Surrogate-model predictions

crystal & space group & case & functional & remark & result \\
\hline
4H-silicon carbide & - & Au_Si-P_Si complex & ML-predicted HSE06 & - & pairing energy for neutral defects (isolated defects minus complex) 2.94 eV \\
monoclinic hafnium oxide & P21/c, no. 14 & N_O-Sn_Hf complex & surrogate HSE06 & shallow levels aren't counted & trap level Et − Ev (+2/−1) 1.74 eV \\